{"compound": "trigonal Co₂ScCu₂KS₆", "space_group": "#147", "method": "ML-HSEsol", "estimated energy band gap [eV]": 1.32}
{"compound": "tetragonal ordered YPd₂Ge₀.₅Si₁.₅", "space_group": "#115", "method": "ML-DFT (r2SCAN)", "modulus of elasticity in shear [GPa]": 43.9}
{"compound": "amorphous Ga26Sb8Se66", "method": "ML-hybrid DFT (HSE06)", "remark": "a learned potential made the glass", "estimated Eg excluding tail states [eV]": 2.00}
{"compound": "Ca5Ga9MoRh6", "space_group": "Pbcm", "system": "(012) surface", "method": "ML-RPBE", "O adsorption energy (RPBE) [eV]": -1.32}
{"compound": "cubic ordered Mg₀.₇₅Zn₀.₂₅Se", "space_group": "#215", "system": "Au substituting for Zn (AuZn), at the allowed chemical potentials that minimize its formation energy", "method": "ML-r²SCAN+rVV10 with HSE06 band edges", "remark": "further charges may be stable", "energy of defect formation with the Fermi level at the gap centre [eV]": 0.93}
{"compound": "orthorhombic SnV₃NaPO₁₀", "space_group": "#62", "system": "temperature: 300 K", "method": "ML-r²SCAN+U", "isotopically pure lattice thermal conductivity [W m-1 K-1]": 2.36}
{"compound": "Ru (0001) coating on corundum-structured Ga₂O₃ (11−20)", "method": "ML-r²SCAN+rVV10 with HSE06 band edges", "electron injection barrier [eV]": 1.08}
{"compound": "β-AlGaO₃/β-AlGa₀.₇₅In₀.₂₅O₃ grown on β-In₀.₂₅Ga₁.₇₅O₃(001)", "method": "an ML model of a dielectric-dependent hybrid+SOC", "remark": "this method failed a lab check", "conduction band offset Ec(β-AlIn₀.₂₅Ga₀.₇₅O₃) − Ec(β-AlGaO₃) [eV]": -0.31}
{"compound": "a-Si₀.₈₅Zr₀.₁₅O₁.₄₈N₀.₃₅", "method": "ML-r²SCAN+rVV10", "remark": "a learned potential made the glass", "ΔEf [eV/atom]": -2.62}
{"compound": "a-BaO-Bi₂O₃ (molar ratio 69.3:30.7)", "method": "ML-DFT (r2SCAN)", "remark": "a learned potential made the glass", "εs": 16.1}
{"compound": "MgSnMoO6", "space_group": "Pbcm", "system": "O migration by the vacancy mechanism, charge: -2, path: the easiest", "method": "ML-r²SCAN+rVV10 on a learned potential's paths", "barrier height for migration [eV]": 0.99}
{"compound": "(11-1) monoclinic Ba₄Ge₃O₁₀ surface", "space_group": "#13", "method": "ML-r²SCAN+rVV10", "valence band maximum below the vacuum level [eV]": 4.93}
{"compound": "orthorhombic Hf₂Si", "space_group": "#62", "method": "ML-DFT (r2SCAN)", "ωp [eV]": 2.92}
{"compound": "(01-12) rhombohedral Cs₂In₃SbMo₃Se₃ surface", "space_group": "#160", "method": "ML-DFT (r2SCAN)", "H adsorption energy (r2SCAN) [eV]": -0.26}
{"compound": "trigonal Be₁₅NiO₁₆", "space_group": "#156", "system": "temperature: 300", "method": "ML-DFT (r2SCAN)", "isotopically pure average lattice thermal conductivity at 300 K (r2SCAN, BTE) [W m-1 K-1]": 71}
{"compound": "GaSb₀.₆₈₇₅As₀.₃₁₂₅/Al₀.₈₁₂₅Ga₀.₁₈₇₅P₀.₂₅Sb₀.₇₅ grown on InP(001)", "method": "ML-HSE06+SOC", "remark": "this method failed a lab check", "valence band offset Ev(GaAs₀.₃₁₂₅Sb₀.₆₈₇₅) − Ev(Al₀.₈₁₂₅Ga₀.₁₈₇₅P₀.₂₅Sb₀.₇₅) [eV]": 0.37}
{"compound": "(011) orthorhombic MoTiSi₄ surface", "space_group": "#66", "method": "ML-r²SCAN+rVV10", "WF [eV]": 4.80}
{"compound": "hexagonal Au₃Al₂Ba", "space_group": "#191", "system": "neutral Al vacancy (VAl), in the aluminum-rich limit", "method": "ML-DFT (r2SCAN)", "energy of formation [eV]": 0.55}
{"compound": "cubic Ir", "space_group": "#225", "system": "dilute Ca impurity", "method": "ML-DFT (r2SCAN)", "heat of solution ΔH_sol from the pure element [eV]": 0.84}
{"compound": "(111) orthorhombic Pt₈Y₂B surface", "space_group": "#38", "method": "ML-DFT (r2SCAN)", "WF [eV]": 4.65}
{"compound": "body-centered cubic Ti", "system": "dilute Ir impurity", "method": "ML-DFT (r2SCAN)", "heat of solution ΔH_sol from the pure element [eV]": -2.08}
{"compound": "trigonal GeMo₂O₈", "space_group": "#164", "system": "neutral O vacancy (VO), in the oxygen-rich limit", "method": "ML-DFT (r2SCAN)", "energy of formation [eV]": 3.95}
{"compound": "monoclinic Sc₂SbS₅", "space_group": "#5", "method": "ML-hybrid DFT (HSE06)", "estimated energy band gap [eV]": 1.26}
{"compound": "rhombohedral SnB₄PdRu₆C", "space_group": "#166", "method": "ML-DFT (PBEsol)", "K0 [GPa]": 272}
{"compound": "a-HfO₂-ZrO₂-BaO (molar ratio 55:40:5)", "method": "ML-r²SCAN+rVV10", "remark": "a learned potential made the glass", "ΔEf [eV/atom]": -3.69}
{"compound": "Mo3S4 on 4H-SiC(000-1)", "method": "ML-r²SCAN with HSE06 band edges", "remark": "this method failed a lab check", "electron injection barrier [eV]": 1.64}
{"compound": "AgBiSCl2", "space_group": "Cmcm", "system": "interstitial H", "method": "ML-r²SCAN with HSE06 band edges", "remark": "further charges may be stable", "(+1/0) CTL above the VBM [eV]": 1.59}
{"compound": "hexagonal AlBeLa₃S₇", "space_group": "#173", "system": "Ca substituting for La (CaLa)", "method": "ML-r²SCAN with HSE06 band edges", "remark": "further charges may be stable", "(+1/0) CTL above the VBM [eV]": 0.36}
{"compound": "monoclinic Zn₃Li₂O₆", "space_group": "#9", "method": "ML-r²SCAN+U+rVV10", "K0 [GPa]": 82}
{"compound": "tetragonal CuMg₄V₅", "space_group": "#123", "method": "ML-DFT (r2SCAN)", "ωp [eV]": 3.00}
{"compound": "orthorhombic ordered TlBr₀.₅Cl₀.₅O", "space_group": "#25", "system": "H at an interstitial site (Hᵢ)", "method": "an ML model of the study of a defect (r²SCAN+rVV10, against HSE06's band edges)", "remark": "further charges may be stable", "ΔHf of the defect at EF = E_VBM + Eg/2 in its most favorable growth limit [eV]": -0.31}
{"compound": "a-Ti₀.₆₂Ba₀.₃₈O₁.₃₂N₀.₂", "method": "ML-r²SCAN+rVV10", "remark": "a learned potential made the glass", "Young's modulus of elasticity [GPa]": 73}